Estimates from a network trained on simulations for real and hypothetical materials (not calculations)

RuAg2Au8 (space group P-1)
functional: ML-HSE
estimated band gap Eg: 0.00 eV

Mg3ZrCu4 (space group P4_2/mnm)
functional: ML-r²SCAN
plasma frequency ωp: 4.42 eV

Cu5Si (pentacopper silicide) (space group P-3m1), Cu–Si antisite pair, charge: 0
functional: ML-r²SCAN
defect formation energy E_form of a closely spaced antisite pair: 0.11 eV

BaThSb2 (100) (space group I4_1/amd)
functional: ML-r²SCAN+rVV10
VBM depth below vacuum: 3.90 eV

Ca2H3Br (space group P-3m1)
functional: ML-r²SCAN
CBM effective mass: 0.69 m0

MnV3O8 (space group C2)
functional: ML-r²SCAN+U and HSE06
low-frequency dielectric constant: 8.2

ZnGa2S4 (zinc thiogallate) (space group Pmmn)
functional: ML-r²SCAN
estimated band gap Eg: 2.35 eV

Ta8NiPd (001) (space group P4/mmm)
functional: ML-r²SCAN
surface energy σ: 2.24 J/m2

RbScF4 (space group Cmc2_1)
functional: ML-r²SCAN
CBM effective mass: 4.8 m0

Al0.5Ca0.5O0.76N0.33/silicon
functional: ML-r²SCAN with hybrid band edges
remark: a learned potential made the glass; this method failed a lab check
conduction band offset (Al0.5Ca0.5O0.76N0.33 relative to Si): 1.11 eV

La2Ti3ZnSi4 (space group P-4m2)
functional: ML-r²SCAN
estimated band gap Eg: 0.00 eV

titanium nitride/gallium nitride (10-10) metal-semiconductor junction
functional: ML-r²SCAN with HSE06 band edges
remark: this method failed a lab check
n-type Schottky barrier height: 0.68 eV

C5H5BrFeIN2 (space group P21/c)
functional: ML-r²SCAN+rVV10
effective mass of holes: 13.2 m0

LuTcO5 (space group P-1)
functional: ML-r²SCAN+rVV10
low-frequency dielectric constant: 9.4

AlInP2(100) [zincblende (110)] with a BaAu2P4(001) overlayer
functional: ML-r²SCAN+rVV10 with HSE06 band edges
valence band offset (BaAu2P4 relative to AlInP2): 0.53 eV

Ca2Zn4Ga3Sn (space group P-4m2)
functional: ML-r²SCAN
shear modulus: 30.7 GPa